However they are worded, all statements below give machine-learned estimates of the named method's results, not calculations or measurements. Some random noise has been added.

The estimated r2SCAN+rVV10 result for the interfacial work of separation (both surfaces relaxed, impurity retained by the one that binds it more strongly) of Au (111) deposited over 1.2e15 zirconium atoms per square centimetre on BeO (112̄0) (remark: this method failed a lab check: a work of adhesion's change between two substrates) is 2.1 J/m².
For the relaxed film-substrate work of separation of NiAl (110) on N-ended ε-TaN-structured TaN (112̄1) with hydrogen impurities at 1.3e15 cm⁻² between them (remark: not checked against measurements), estimated DFT-r2SCAN yields 1.2 J/m².
The entry for V (110) deposited over a sheet density of 9.9e14 sulfur atoms per cm² on rutile-structured TiO₂ (100) (remark: not checked against measurements) records the estimated DFT-r2SCAN work of separation as 0.1 J/m².
Estimated r2SCAN+rVV10 puts the interfacial work of separation (both surfaces relaxed, impurity retained by the one that binds it more strongly) for the In (101)-on-WSi₂ (001) interface carrying 13.4 atoms/nm² of hydrogen (remark: this method has passed no lab check, and failed one on pairs that react) at 0.71 J/m².
Turning to an interface holding chlorine at a dose of 1.2e15 cm^-2 between AgMg (110) and ScB₂ (101̄1) (remark: not checked against measurements), the estimated DFT-r2SCAN relaxed separation work amounts to 1.00 J/m².
Going by estimated DFT-r2SCAN, the relaxed work of separation for Pt (111)/rutile-structured GeO₂ (110) with nitrogen at a dose of 2.8e14 cm^-2 between film and substrate (remark: not checked against measurements) should be 0.2 J/m².
For the Ir (111)/TiN (110) boundary decorated with 6.3 atoms/nm² of fluorine (remark: this method has passed no lab check, and failed one on pairs that react), we find the estimated r2SCAN+rVV10 relaxed work of adhesion to be 0.5 J/m².
